Calculated results with some random noise added

formula, symmetry, system, theory, remark, result
BN, F-43m, "migration of interstitial sulfur, zinc-blende, charge 0", approximate r2SCAN, -, energy barrier for diffusion (excluding formation) (in all three dimensions) 5.04 eV
ZnS, -, "Cl_i [+1], zinc-blende", approximate HSE06, -, activation energy for migration (in all three dimensions) 0.93 eV
MoS2, P63/mmc, "interstitial Pt atoms in the 0 charge state, bulk 2H", approximate HSE06, "r2SCAN's barrier changed by -0.10 eV from the smaller supercell to the larger, so it may not be converged in the cell's size", migration enthalpy (within the (0 0 1) plane) 1.16 eV
BeO, -, "mobile interstitial Ca in charge state +2, wurtzite", approximate r2SCAN, "r2SCAN's barrier changed by +0.30 eV from the smaller supercell to the larger, so it may not be converged in the cell's size", kinetic barrier to long-range diffusion (within the (0 0 1) plane) 1.76 eV
SnO, -, "Zn interstitial, q = 0, tetragonal", approximate HSE06, -, rate-limiting migration barrier (within the (0 0 1) plane) 0 eV
WSe2, -, "interstitial Ar in the 0 charge state, bulk 2H", approximate r2SCAN, "r2SCAN's barrier changed by -0.32 eV from the smaller supercell to the larger, so it may not be converged in the cell's size", migration barrier (within the (0 0 1) plane) 1.32 eV
SiGe, F-43m, "La interstitial [+3], ordered zinc-blende", approximate r2SCAN, "In r2SCAN, at the highest saddle, a mostly empty level lies below the host's valence edge, so the defect may not quite hold this charge there; At the highest saddle the closed shell isn't the lowest electronic state", migration barrier (in all three dimensions) 1.64 eV
Ga2O3, C2/m, "migration of interstitial chlorine, β-phase, charge -1", approximate HSE06, -, long-range migration barrier (along [0 1 0]) 0.35 eV
Al2O3, -, "Hf interstitial in charge state +2, θ-phase", approximate r2SCAN, "r2SCAN's barrier changed by +0.30 eV from the smaller supercell to the larger, so it may not be converged in the cell's size", long-range migration barrier (along [0 1 0]) 2.77 eV
HfO2, P21/c, "Si hopping via vacancies, monoclinic, on Hf's site, paired with a vacancy of Hf, charge -4", approximate HSE06, -, energy barrier for diffusion (excluding formation) (along [1 -1 -1]) 4.74 eV
LiTaO3, -, "Na(i), q = +1, rhombohedral", approximate r2SCAN, -, kinetic barrier to long-range diffusion (in all three dimensions) 2.32 eV
calcium fluoride (CaF2), "Fm-3m, No. 225", "interstitial vanadium diffusion, fluorite-type, q=+3, unpaired electrons: 2", approximate r2SCAN, "r2SCAN's barrier changed by -0.44 eV from the smaller supercell to the larger, so it may not be converged in the cell's size", migration barrier (in all three dimensions) 2.26 eV
anatase TiO2, -, interstitial Ta atoms in the +5 charge state, approximate HSE06, "In r2SCAN a form with the displaced host atom further from the guest, or the host further rearranged, lies up to 0.3 eV below the lowest compact form", kinetic barrier to long-range diffusion (in all three dimensions) 1.42 eV
La2O3, P-3m1, "migration of interstitial magnesium, hexagonal, charge +2", approximate HSE06, "The lowest form's or the saddle's largest moves, in the smaller cell and then in HSE06, add up to over 0.8 Å, so HSE06's value is less sure", migration barrier (within the (0 0 1) plane) 0.36 eV
HfSiO4, -, "interstitial Sn atoms, q = +4, zircon-type", approximate r2SCAN, -, migration barrier (along [0 0 1]) 1.28 eV
Si2N2O, Cmc21, "migration of interstitial W, orthorhombic, charge +2, unpaired electrons: 2", approximate r2SCAN, "If the spin changes on the way, to 4 unpaired electrons, the barrier in r2SCAN could be as low as 0.76 eV; If the spin changes on the way, to 4 unpaired electrons, the barrier in HSE06 could be as low as 0.77 eV", migration barrier (along [0 0 1]) 0.73 eV